Note: every value here is a machine-learned estimate of the named method's result; none was calculated or measured. Some random noise has been added.

Checked the estimated r2SCAN meta-GGA bulk-to-interface segregation energy for an interface between Hf5Ge3 (Mn5Si3 type) and Si(001) containing interstitial Na (remark: an idealized interface) and got -0.9 eV.
Within the estimated HSE06 hybrid DFT approximation, the association energy (neutral pair from neutral constituents, isolated defects minus complex) for Sn on Ge's site next to interstitial Zn in diamond-cubic Ge (Fd-3m) takes the value 0.7 eV.
As for Ag(111) in contact with delafossite-structured PdCoO2(01-12) across an interface containing 2.3e14 Si atoms per square centimetre (remark: this method has passed no lab check, and failed one on pairs that react), the work of separation after relaxation with estimated r2SCAN+rVV10 comes out at 1.5 J/m^2.
The binding energy (positive means attraction) for neutral pair from neutral constituents obtained with estimated HSE06 hybrid DFT for a zirconium interstitial defect paired with zirconium on the silicon site in zincblende SiGe (ordered alloy structure) is 1.8 eV.
We report the estimated HSE06 hybrid DFT binding energy (neutral pair from neutral constituents, isolated defects minus complex) for the (Mo_i–Mn_i) defect complex in gallium mononitride (GaN) as about 2.2 eV.
For the Bi(0001)/MnP-structured NiSi(210) boundary decorated with a sheet density of 7.9e14 N atoms per cm² (remark: not checked against measurements), estimated r2SCAN meta-GGA gives the relaxed separation energy per unit area as 0.68 J/m^2.
Based on estimated HSE06 hybrid DFT, the binding energy (positive if they attract) (between neutral defects) for fluorine on the germanium site next to interstitial tantalum in zinc blende Si0.5Ge0.5 (ordered alloy structure) is estimated at about 2.7 eV.
Based on estimated HSE06 hybrid DFT, the cumulative binding energy for a vacancy with one Ga and one Zn on neighbouring lattice sites in Si (remark: all defects neutral) is estimated at 3.24 eV.
If estimated HSE06 hybrid DFT is used for O on Si's site next to interstitial W in diamond cubic Si (Fd-3m), the resulting binding energy (positive if they attract) (between neutral defects) is 1.52 eV.
System: a layer of In(101) on a substrate of rock salt-structured LiF(001) with O at an areal density of 14.5 nm^-2 sandwiched between them (remark: this method failed a lab check: a work of adhesion's change between two substrates); functional: estimated r2SCAN+rVV10; relaxed work of separation (impurity left on the energetically preferred surface): about 0.4 J/m^2.
With the estimated HSE06 hybrid DFT functional, the binding energy E_b (neutral defects, positive = bound) for a defect pair of Ni on a lattice site and Mg on a lattice site in diamond cubic Si (Fd-3m, No. 227) works out to about 1.2 eV.
If estimated HSE06 hybrid DFT is used for Br on As's site next to interstitial Li in zinc-blende AlAs, the resulting pair binding energy for neutral defects (energy cost of separating the pair) is about 0.0 eV.
